Formula  Space group  System  Theory  Result
LuSe2  Pnma  T/K = 300  ML-r2SCAN  lattice thermal conductivity κ_pure of isotopically pure material 1.93 W/m-K
MgMn2P2  P-3m1  -  ML-r2SCAN  mh* 0.93 m₀